Estimates, from a fitted model

Table. ML-estimated band gap energy [eV].
SrClI 5.86
Bi3Sb3PbSe6O5 0.82
CeSeI 2.41
Pb0.95Sn0.05SbO2I 2.45
Na₁.₂Y₀.₁₇Nb₀.₈₃Cl₆ 2.89
ZnAg2C4O4N4 [Cc] 3.97
Sr₃N₂ (tristrontium dinitride) 0.99
Mg1.96Cd0.04Si 0.84